According to ML-r2SCAN, monoclinic tin thorium oxide SnThO4 [P21] has a (k_t²)_max of 0.63 %.